Rough figures, taken from calculations and perturbed at random.

Property: p-type barrier height; system: the hexagonal Ru(10-11)/cubic BAs(110) interface (remark: this method failed a lab check: a barrier's change between two metals on one substrate); approximate r2SCAN+rVV10 with HSE06 band edges value: about -0.02 eV.
The table lists the approximate r2SCAN with hybrid band edges ΔEv (GaN relative to B0.8Hf0.2O1.37N0.15) for the a-B0.8Hf0.2O1.37N0.15–GaN interface (remark: a learned potential made the glass) as 1.4 eV.
The approximate r2SCAN+rVV10 separation work for the interface between Cu3Au(111) and B-terminated ScB2(11−21) is about 3.19 J/m².
Based on approximate r2SCAN+rVV10 with HSE06 band edges, the p-type barrier height for the hexagonal Zr(0001)/orthorhombic InGaN2(010) [wurtzite (10-10)] interface (remark: this method failed a lab check: a barrier's change between two metals on one substrate) is estimated at 1.5 eV.
In the case of S_O-C_O in baddeleyite-type HfO2 (remark: C_O–S_O(+4) may not be converged; a level of C_O–S_O may be missing), the metastable (+5/+4) level's depth below the conduction band minimum from approximate HSE06 is 3.94 eV.
For reference, the approximate r2SCAN (+3/+2) level relative to the valence band maximum for Si on Sc's site next to Si on Sc's site in cubic Sc2O3 (Ia-3) is -0.01 eV.
